S6Si7Te9 (No. 7) was studied in ML-r²SCAN+rVV10, where its vibrational Helmholtz free energy at 298 K equals -19 meV atom⁻¹.